| Formula | Space group | Functional | Result |
|---|---|---|---|
| silver containing dissolved bismuth at 650 kelvin | - | ML-DFT-r2SCAN | free energy of segregation to grain boundaries -0.32 eV |
| Cs2As4Pd3Pt | P2/m | ML-DFT-r2SCAN | plasma frequency 3.52 eV |